A fitted model's guesses for materials that may not exist:

When K4CuZn3F12 [I4/mmm] is calculated with ML-r2SCAN+U (remark: without LO-TO splitting), the top zone-centre optical mode is 539 cm⁻¹.